| Formula | Symmetry | System | Theory | Remark | Result |
|---|---|---|---|---|---|
| AuIrRuNb | F-43m | - | ML-r²SCAN | - | modulus of rigidity 100 GPa |
| TiTa2CO2 | Amm2 | (100) surface | ML-r²SCAN | - | surface energy 1.84 J m-2 |
| Ge39Si23Sn38 glass | - | - | ML-r2SCAN+rVV10 | a learned potential made the glass | E-modulus 70 GPa |
| Ni2Ga3BaCs6P7 | Pm | - | ML-r²SCAN | - | mean linear CTE at room temperature 20.1 ppm/K |
| HgZn23Be3Te6Se21 | P-3m1 | temperature: 300 | ML-r²SCAN | - | r2SCAN-BTE orientationally averaged lattice thermal conductivity at room temperature in the isotopically pure limit 4.3 W/(m K) |
| Bi3Ca6P | P2_1/c | - | ML-r2SCAN+rVV10 | - | effective mass of holes 0.97 mₑ |
| SrCO3·F2O | Cmcm | - | ML-HSE06 | - | estimated band gap Eg 6.50 eV |
| Cu6Mg2P5 | I4/mmm | - | ML-r²SCAN | - | ωp 3.57 eV |
| ordered GaSb0.25As0.75 | P-43m | Mg substituting for Ga (Mg_Ga) | ML-r2SCAN+rVV10 with HSE06 band edges | further charges may be stable | (0/-) CTL above the VBM 0.03 eV |
| Co2AlSi2(0001)/Sb2Te3(0001) | - | - | ML-r2SCAN+rVV10 | this method failed a lab check | interface separation energy 0.59 J m-2 |
| In0.125Ga0.875As0.0625Sb0.9375/In0.9375Al0.0625As0.25P0.75 interface on a (001) InAs0.625Sb0.375 substrate | - | - | ML-HSE06 + spin-orbit coupling | this method failed a lab check | valence band lineup (In0.125Ga0.875As0.0625Sb0.9375 measured from In0.9375Al0.0625As0.25P0.75) 0.63 eV |
| monolayer TiS3 on Re(0001) | - | - | ML-r2SCAN+rVV10 | - | energy per unit area to separate the interface into unrelaxed slabs 3.77 J m-2 |
| Pt3Sn(111)/KTaO3(110) | - | - | ML-r2SCAN+rVV10 with HSE06 band edges | - | Schottky barrier to the conduction band 0.02 eV |
| Fe2ThBa2O6 | P-62m | - | ML-r2SCAN+U | - | effective mass of holes 5.5 mₑ |
| Ga2La2Si3 | C2/m | - | ML-r²SCAN | - | ωp 3.12 eV |
| GaN | Fm-3m | Ga hopping between interstitial positions, ion charge: 3, path: the easiest | ML-r2SCAN on a learned potential's paths | - | migration barrier Em 0.66 eV |